Output of a DFT surrogate for materials that may not exist (not calculations):

Compound, Symmetry, Case, Theory, Remark, Result
MgAl3Cr15SbPdRh, "I4/mmm, No. 139", -, ML-r²SCAN, -, plasma frequency 1.79 eV
Cr2ZrO8, "P-3m1, No. 164", -, ML-HSE06, without LO-TO splitting, highest zone-center phonon frequency 1098 cm⁻¹
Gd6Ti3TeO18, P1, Gd vacancy, ML-r²SCAN with HSE06 band edges, further charges may be stable, transition level above valence band (+1/0) 1.20 eV
"Zr5Te4 contact to Si(001), with Se segregated at the interface", -, -, ML-r²SCAN with HSE06 band edges, this method failed a lab check, electron barrier 0.35 eV
AcZrSbO6, "P2_1/c, No. 14", -, ML-PBE0, -, electronic permittivity 3.62
LaAl6CoO14, "P2_1, No. 4", -, ML-r²SCAN, -, shear modulus 107 GPa
Mg5MnSe6(31-2) slab, "C2/m, No. 12", -, ML-r²SCAN, -, surface energy 0.42 J/m²
Pm-3m NdHg(100) on Pmc21 InGaN2(110) [wurtzite (10-10)], -, -, ML-r²SCAN+rVV10 with HSE06 band edges, this method failed a lab check; 4f levels left out, electron barrier -0.19 eV
orthorhombic As2O5(100)/hexagonal ZnO(11-20), -, -, ML-r²SCAN+rVV10, this method failed a lab check, work of separation 1.15 J/m²
MgPtTeO6, "P-31c, No. 163", -, ML-r²SCAN, without LO-TO splitting, highest zone-center phonon frequency 701 cm⁻¹
amorphous SiO2/HfO2 stack with an oxide layer whose cations are 75% molybdenum and 25% ytterbium, -, -, ML-r²SCAN, a learned potential made the glass; this method failed a lab check; the HfO2 is largely crystalline, threshold shift -0.181 V
Ba2Rh4Fe3Sb, P-4m2, -, ML-r²SCAN, -, plasma frequency 2.28 eV
MgCu2Se3(010) slab, "Cc, No. 9", -, ML-r²SCAN, -, adsorption energy of H by r2SCAN -0.14 eV
1L-WSe2 supported on Y(0001), -, -, ML-r²SCAN+rVV10, -, unrelaxed work of separation 1.82 J/m²
ZnIn2GeN4(102) slab, "I-42m, No. 121", -, an ML model of the study of adsorption in HSE06+D4 (starting from r²SCAN's structures), -, adsorption energy of H by HSE06+D4 -1.42 eV
largely disordered Zr3Os on amorphous HfO2 with 7 O/nm² between them, -, -, ML-r²SCAN, a learned potential made the glass; this method failed a lab check, effective work function 3.53 eV